At the ML-r2SCAN meta-GGA level, CCo₂₁Ge₁₄Mg₃₀Pr₆ [P6/mmm] (remark: 4f levels left out) shows a predicted band gap of 0.00 eV.
At the ML-HSE06 with spin–orbit coupling level, the interface of Al₀.₇₅Ga₀.₂₅As₀.₆₂₅Sb₀.₃₇₅ with AlSb₀.₃₁₂₅As₀.₆₈₇₅ on a (110) InP substrate (remark: this method failed a lab check) shows a hole barrier from the first layer into the second of 0.15 eV.
At the ML-HSE06 on a learned potential's paths level, Al migration by the interstitial mechanism in Ga3AlP4 [I-42m] (charge: 3, path: the easiest) shows a migration barrier of 1.28 eV.
At the ML-HSE06 hybrid DFT level, HfK₂S₂Se [Cmcm] shows a predicted band gap of 2.55 eV.
According to ML-r2SCAN with HSE06's shift, a-Si₀.₇₄P₀.₁₄Al₀.₁₂O₂.₀₁ (remark: a learned potential made the glass; this method failed a lab check) has a predicted Tauc gap of 7.51 eV.
At the ML-HSE06 on a learned potential's paths level, O migration by the vacancy mechanism in V4SiO10 [P42/m] (charge: -2, path: the easiest) shows a migration barrier of 0.70 eV.
According to ML-HSE06 hybrid DFT, C on N's site in Ge3N4 [P31c] (remark: further charges may be stable) has a transition level above valence band (0/-1) of 2.19 eV.
According to ML-r2SCAN meta-GGA, a (101̄1)-oriented surface of PrSi₅Sn [P6₃/mmc] has a surface energy of 0.81 J/m2.
At the ML-DD-RSH-CAM level, S vacancy in Sc2S3 [C2/m] (remark: further charges may be stable) shows a transition level above valence band (+1/0) of 2.25 eV.
According to ML-r2SCAN+rVV10, amorphous aluminum zirconium bismuth lanthanum oxynitride (Al₀.₆₄Zr₀.₂₄Bi₀.₀₈La₀.₀₄O₀.₇₁₁N₀.₆₀₆) (remark: a learned potential made the glass) has a density of 4.54 g/cm³.
At the ML-r2SCAN meta-GGA level, LaAgTe2 [P21/c] (temperature: 300) shows a mean lattice thermal conductivity with one isotope of each element at 300 K by the Boltzmann equation in r2SCAN of 0.78 W/(m K).
According to ML-r2SCAN+rVV10 with HSE06 band edges, rhombohedral oxyfluoride-type YOF (0001) with a Cr (110) overlayer has an electron barrier of 2.37 eV.
According to ML-r2SCAN+rVV10, Cd₂F₁₀Rb₄Se₂W [Pm] has a formation energy of -2.54 eV/atom.
According to ML-r2SCAN meta-GGA, In₅Pt₃ [P4̄m2] has a bulk modulus of 114 GPa.
According to ML-r2SCAN+rVV10 with HSE06 band edges, Mo(110) on LiTaO3(11−20) (lithium niobate structure) has an electron barrier of 1.18 eV.
At the ML-r2SCAN meta-GGA level, amorphous Ba45S40Al15 (remark: a learned potential made the glass) shows a static dielectric constant of 15.8.